Ba3Co3GeN9 [R3m] (at 300 K) was studied in ML-r2SCAN, where its anharmonic phonon line width in % of frequency (heat-capacity-weighted average) equals 2.56.
Within ML-r2SCAN, HoSeF [P-6m2] (at 300 K) is found to have an anharmonic phonon line width in % of frequency (heat-capacity-weighted average) of 1.50.